Values estimated by a neural network for materials that may not exist

When amorphous Al₂₀.₉Si₁₉.₂O₄₀.₁N₁₉.₈ is calculated with ML-DFT-r2SCAN (remark: a learned potential made the glass), the energy of formation per atom is -2.3 eV/atom.

When the Zr₅Te₄/gallium nitride (0001̄) contact is calculated with ML-r²SCAN with HSE06 band edges (remark: this method failed a lab check), the n-type barrier height is 0.6 eV.

We ran ML-DFT-r2SCAN on K₂Li₄SbAs [Pmm2, No. 25] and found that its ΔEf is -0.7 eV/atom.

When the (101̄6) surface plane of GaAs (gallium monoarsenide) [P6₃mc, No. 186] is calculated with ML-r²SCAN+rVV10, the surface energy γ is 0.9 J m-2.

When W(110) on BaF2(111) (fluorite structure) is calculated with ML-r²SCAN+rVV10 with HSE06 band edges, the n-type barrier height is 2.9 eV.

When Sr diffusion via vacancies in SrSnO₃ (strontium tin oxide) [Pm3̄m, No. 221] (ion charge: 2, path: the easiest) is calculated with ML-r²SCAN on a learned potential's paths, the activation barrier for hopping is 3.6 eV.

We ran ML-DFT-r2SCAN on the Fe₇InN₂(311) surface [Fm3̄m, No. 225] and found that its surface energy γ is 1.6 J m-2.

We ran ML-r²SCAN+rVV10 with HSE06 band edges on the Cr self-interstitial in BaCuCrS₃ [Cmcm, No. 63] (at the chemical potential limit most favorable to the defect) (remark: further charges may be stable) and found that its formation energy with the Fermi level at midgap is 2.2 eV.

We ran ML-r²SCAN+U on layered perovskite Rb₂NiF₄ (temperature: 300 K) and found that its lattice thermal conductivity κ_pure of isotopically pure material is 3.0 W m-1 K-1.

When Sc₂TcIn [P4/mmm, No. 123] is calculated with ML-DFT-r2SCAN, the plasma energy is 4.5 eV.

We ran ML-DFT-r2SCAN on Pt and Hf on each other's sites in HfPtO4 [I41md] (charge: 0) and found that its site-exchange energy for two neighboring atoms is 0.4 eV.

We ran ML-DFT-r2SCAN on Sc₆ZnCd₆Sn₃Pb₂ [Pm, No. 6] and found that its plasma energy is 2.3 eV.

We ran ML-r²SCAN with HSE06 band edges on Nb on Ti's site in CaTiSiO5 [C2/c] (in the growth that favours it most) (remark: further charges may be stable) and found that its formation energy with the Fermi level at midgap is -1.0 eV.

We ran ML-DFT-r2SCAN on the C₉H₁₂N₄O(210) surface [P2₁, No. 4] and found that its surface energy γ is 0.1 J m-2.

When Al₅Te₃S₂O₂₀F₅ [P1̄, No. 2] (temperature: 300 K) is calculated with ML-DFT-r2SCAN, the lattice thermal conductivity κ_pure of isotopically pure material is 4 W m-1 K-1.

We ran ML-DFT-r2SCAN on amorphous cobalt-tungsten-boron (73 at.% Co, 5 at.% W and 22 at.% B) (remark: a learned potential made the glass) and found that its density is 9.2 g/cm³.

When Ba₃Sr₄Ca₆SnTe₁₄ [P3, No. 143] is calculated with ML-DFT-r2SCAN (remark: without LO-TO splitting), the highest Γ-point phonon frequency is 182 1/cm.

When amorphous gallium-sulfur (21 at.% Ga and 79 at.% S) is calculated with an ML model of a learned potential, the density is 2.5 g/cm³.

We ran ML-DFT-HSE06 on GdSc₁₅O₂₄ [Pm, No. 6] and found that its predicted band gap is 5.3 eV.

When amorphous Si58Ca42 oxynitride with 13% N is calculated with ML-r²SCAN+rVV10 (remark: a learned potential made the glass), the E-modulus is 82 GPa.

We ran ML-r²SCAN+U and HSE06 on AcMgPuO₆ [P312, No. 149] and found that its static relative permittivity is 16.

We ran ML-r²SCAN+rVV10 with HSE06 band edges on Fe at the Sn position in stannite Ag₂CdSnS₄ (remark: further charges may be stable) and found that its trap level Et − Ev (0/-) is 0.6 eV.

When KBr2 [Pnna] is calculated with ML-DD-r²SCANH with spin-orbit coupling, the predicted band gap is 4.2 eV.

When Zr₂Ni₂Si [C2/c, No. 15] is calculated with ML-DFT-r2SCAN, the plasma energy is 2.8 eV.

We ran ML-r²SCAN, quasi-harmonic to first order on Sr3TaAs3O [Pnma] and found that its mean linear thermal expansion coefficient at 300 K from r2SCAN is 11 ×10⁻⁶ K⁻¹.

When AgCl (silver monochloride) [P6₃mc, No. 186] is calculated with ML-r²SCAN and r²SCAN+rVV10, the static relative permittivity is 6.0.

We ran ML-DFT-r2SCAN on Sr2Au3Al [Pmm2] and found that its ΔEf is -0.7 eV/atom.

When Li₂NiS₃ [R3̄, No. 148] is calculated with ML-DFT-HSE06, the static relative permittivity is 20.

We ran ML-r²SCAN+rVV10 on the Lu₂Bi₄Te₇SeCl₂(103) surface [P1̄, No. 2] and found that its ionisation energy is 5.4 eV.

When the tungsten (110) (Im3̄m)/zirconia (110) (Fm3̄m) interface, lattice match 2 is calculated with ML-r²SCAN+rVV10 with HSE06 band edges (remark: this method failed a lab check), the n-type barrier height is 1.0 eV.

When VSn on top of amorphous zirconia, with 7 O/nm² at the interface is calculated with ML-DFT-r2SCAN (remark: a learned potential made the glass), the unrelaxed work of separation is 2.3 J m-2.

When RbK₂TlBr₄ [P2/m, No. 10] is calculated with ML-r²SCAN+rVV10, the valence-band hole effective mass is 3.1 m_e.